Estimates from a network trained on simulations for materials that may not exist.

Crystal & Space group & System & Functional & Remark & Result \\
\hline
Pd8SiTe2 & C2/m & - & ML-r2SCAN & - & E_coh per atom 4.19 eV per atom \\
Tl3NbO2S2 & Fmm2 & - & ML-r2SCAN + spin-orbit coupling & - & energy separation of the spin-split valence bands 3.24 meV \\
La3AuSnSe7 & P63 & - & ML-r2SCAN & - & maximum thickness-mode electromechanical coupling coefficient k_t² 3.73 % \\
Sc2Co5CdSn2 & P4/mbm & - & ML-r2SCAN & - & solar absorptance at zero transmittance 46.2 % \\
KH10C10P2O2Br & C2 & - & ML-r2SCAN and r2SCAN+rVV10 & - & highest polar longitudinal optical phonon frequency 3428 cm-1 \\
Ho2Hf2O5Te2 & I4/mmm & calculated at 300 K & ML-r2SCAN+rVV10 & - & heat-carrier mean free path (median) 34.2 nm \\
ordered ZnTe0.5S0.5 & P3m1 & - & ML-r2SCAN+rVV10 & - & heat capacity per unit mass at constant volume and 298 K 0.322 J g⁻¹ K⁻¹ \\
CdIr2 & Pna21 & V on Ir's site & ML-HSE06 & further charges may be stable & transition level ε(0/-1) measured down from the CBM 0.53 eV \\
In2Pt2O7 & P-1 & calculated at 300 K & ML-r2SCAN & - & lattice thermal conductivity 11.4 W/m-K \\
ORhPd & Cmcm & - & ML-r2SCAN & - & largest principal plasma frequency 5.09 eV \\
KGdSiO4 & Pnma & - & ML-r2SCAN & - & magnetic moment 0.001 Bohr magnetons per atom \\
LaPtGa6 & P4/mmm & - & ML-r2SCAN & - & electronic DOS g(EF) 0.267 per eV per atom \\
trisilver arsenate & Cmce & - & ML-r2SCAN & - & spacing of the two lowest CBs 2.87 eV \\
K3MgGa3As12N2O42 & P21/c & calculated at 300 K & ML-r2SCAN & - & heat-carrier mean free path (median) 2.83 nm \\
Bi3MnSe6 & R3 & - & ML-r2SCAN+rVV10 & - & DOS(EF) 0.332 per eV per atom \\
amorphous Hf65Cr25W10 oxide & - & - & ML-r2SCAN with HSE06's shift & a learned potential made the glass; this method failed a lab check & n(633 nm) 2.066 \\